melt-quenched amorphous Zn0.85Zr0.15O0.836N0.209 by ML-r2SCAN+rVV10 (remark: a learned potential made the glass) → formation energy -1.66 eV/atom
melt-quenched amorphous 68.3SiO2-19.8B2O3-12HfO2 (mol%) by ML-r2SCAN+rVV10 (remark: a learned potential made the glass) → formation energy -2.90 eV/atom
amorphous As41Sb12S47 by ML-r2SCAN+rVV10 (remark: a learned potential made the glass) → formation energy -0.06 eV/atom
melt-quenched amorphous 43.3TiO2-19.1Al2O3-29.3ZrO2-8.3Ta2O5 (mol%) by ML-r2SCAN+rVV10 (remark: a learned potential made the glass) → formation energy -3.32 eV/atom
melt-quenched amorphous In72H28 (density 2.134 g/cm³) by ML-r2SCAN+rVV10 (remark: a learned potential made the glass) → formation energy 0.04 eV/atom
amorphous Te38Al37Bi25 oxide by ML-r2SCAN+rVV10 (remark: a learned potential made the glass) → formation energy -1.88 eV/atom
melt-quenched amorphous 30.7Al2O3-23.5ZrO2-23.5SiO2-22.2HfO2 (mol%) by ML-r2SCAN+rVV10 (remark: a learned potential made the glass) → formation energy -3.33 eV/atom
amorphous Ga74Al26 oxynitride with 50% N by ML-r2SCAN+rVV10 (remark: a learned potential made the glass) → formation energy -1.51 eV/atom
melt-quenched amorphous Si0.97Al0.03O1.034N0.634 by ML-r2SCAN+rVV10 (remark: a learned potential made the glass) → formation energy -2.13 eV/atom
melt-quenched amorphous 66.7SiO2-19.3B2O3-14Al2O3 (mol%) by ML-r2SCAN+rVV10 (remark: a learned potential made the glass) → formation energy -2.87 eV/atom
melt-quenched amorphous Sb49S51 by ML-r2SCAN+rVV10 (remark: a learned potential made the glass) → formation energy -0.15 eV/atom
melt-quenched amorphous 91.9SiO2-8.1La2O3 (mol%) by ML-r2SCAN+rVV10 (remark: a learned potential made the glass) → formation energy -3.09 eV/atom
amorphous Zn81Ge11W8 oxide by ML-r2SCAN+rVV10 (remark: a learned potential made the glass) → formation energy -1.69 eV/atom
amorphous Ni86P14 by ML-r²SCAN (remark: a learned potential made the glass) → formation energy -0.12 eV/atom
amorphous In32P8Se54S6 by ML-r2SCAN+rVV10 (remark: a learned potential made the glass) → formation energy -0.49 eV/atom
melt-quenched amorphous 56HfO2-33MgO-11SiO2 (mol%) by ML-r2SCAN+rVV10 (remark: a learned potential made the glass) → formation energy -3.44 eV/atom
melt-quenched amorphous Ge20Sn22Se58 by ML-r2SCAN+rVV10 (remark: a learned potential made the glass) → formation energy -0.26 eV/atom
melt-quenched amorphous Si33C42N13H12 (density 2.627 g/cm³) by ML-r2SCAN+rVV10 (remark: a learned potential made the glass) → formation energy 0.00 eV/atom
melt-quenched amorphous 55.8HfO2-38.9SiO2-5.3La2O3 (mol%) by ML-r2SCAN+rVV10 (remark: a learned potential made the glass) → formation energy -3.44 eV/atom
amorphous Ti57Sc43 oxide by ML-r2SCAN+rVV10 (remark: a learned potential made the glass) → formation energy -3.52 eV/atom
amorphous Si61Sr32Zn7 oxide by ML-r2SCAN+rVV10 (remark: a learned potential made the glass) → formation energy -3.05 eV/atom
melt-quenched amorphous 82HfO2-18PbO (mol%) by ML-r2SCAN+rVV10 (remark: a learned potential made the glass) → formation energy -3.40 eV/atom
melt-quenched amorphous 87ZnO·13SrO by ML-r2SCAN+rVV10 (remark: a learned potential made the glass) → formation energy -1.72 eV/atom
melt-quenched amorphous 83.2HfO2-8.1Y2O3-8.6ZrO2 (mol%) by ML-r2SCAN+rVV10 (remark: a learned potential made the glass) → formation energy -3.75 eV/atom